Machine-learning estimates, not calculations

surrogate r2SCAN+rVV10 predicts that Cu(111) [Fm-3m] on a Mg3NF3(100) [Pm-3m] substrate (remark: this method failed a lab check: work of separation) has a work of separation W_sep of 1.18 J/m².
surrogate r2SCAN+rVV10 gives R-3m CdCN2(01-12) on Fm-3m PbF2(111) a work of separation W_sep of 0.65 J/m².
surrogate r2SCAN+rVV10 gives CdS(10-10) [P63mc] on an AgCuS(100) [Cmcm] substrate a work of separation W_sep of 0.69 J/m².
surrogate r2SCAN+rVV10 predicts that Pnma TiSi(001) on P6222 NbSi2(10-10) has a work of separation W_sep of 3.29 J/m².
surrogate r2SCAN+rVV10 gives TiGe2(010) [Fddd] on a BN(0001) [P63/mmc] substrate (remark: this method failed a lab check: work of separation) a work of separation W_sep of 0.36 J/m².
surrogate r2SCAN+rVV10 predicts that TiAl3(101) [I4/mmm] on a SrMoO4(101) [I41/a] substrate (remark: this method failed a lab check: work of separation) has a work of separation W_sep of 1.01 J/m².
surrogate r2SCAN+rVV10 gives Cmcm CaTi2O4(021) on P63/mmc Co(0001) a work of separation W_sep of 3.48 J/m².
surrogate r2SCAN+rVV10 predicts that P4/mmm CoPt(100) on Pmn21 Cu3PSe4(010) (remark: this method failed a lab check: work of separation) has a work of separation W_sep of 2.19 J/m².
surrogate r2SCAN+rVV10 predicts that InS(010) [Pnnm] on a BaGeO3(001) [P212121] substrate has a work of separation W_sep of 0.73 J/m².
surrogate r2SCAN+rVV10 predicts that Pm-3m TbZn(110) on Pm-3m KTaO3(110) (remark: this method failed a lab check: work of separation) has a work of separation W_sep of 1.71 J/m².
surrogate r2SCAN+rVV10 predicts that LuPd(110) [Pm-3m] on a Ru7B3(11-20) [P63mc] substrate has a work of separation W_sep of 4.03 J/m².
surrogate r2SCAN+rVV10 predicts that LuS(100) [Fm-3m] on a Ti3AlN(100) [Pm-3m] substrate has a work of separation W_sep of 1.55 J/m².
surrogate r2SCAN+rVV10 gives Pd(111) [Fm-3m] on a MgWO4(010) [P2/c] substrate (remark: this method failed a lab check: work of separation) a work of separation W_sep of 0.83 J/m².
surrogate r2SCAN+rVV10 gives Fm-3m ScSb(100) on Pm-3m ScAl3(110) a work of separation W_sep of 1.63 J/m².
surrogate r2SCAN+rVV10 gives WC(11-20) [P-6m2] on a TiO2(101) [I41/amd] substrate (remark: this method failed a lab check: work of separation) a work of separation W_sep of 2.22 J/m².
surrogate r2SCAN+rVV10 predicts that ZrSi2(010) [Cmcm] on a 4H SiC(11-20) substrate (remark: this method failed a lab check: work of separation) has a work of separation W_sep of 3.65 J/m².